Machine-learning estimates for real and hypothetical materials.

When Bi–Sb–Se glass (12 at.% Bi, 72 at.% Sb and 16 at.% Se) is calculated with ML-r2SCAN with HSE06's shift (remark: a learned potential made the glass; this method failed a lab check), the estimated E_g (Tauc) is 0.27 eV.
We ran ML-r2SCAN with HSE06's shift on amorphous Pb70Ta21Lu9 oxide (remark: a learned potential made the glass; this method failed a lab check) and found that its estimated E_g (Tauc) is 3.08 eV.
We ran ML-r2SCAN with HSE06's shift on Al-Ba-B-O-N glass (cation ratio Al:Ba:B = 60:33:7, N/(N+O) = 0.71) (remark: a learned potential made the glass; this method failed a lab check) and found that its estimated E_g (Tauc) is 3.12 eV.
When LaTeSiBaOx glass (La:Te:Si:Ba = 52:27:13:8) is calculated with ML-r2SCAN with HSE06's shift (remark: a learned potential made the glass; this method failed a lab check), the estimated E_g (Tauc) is 4.02 eV.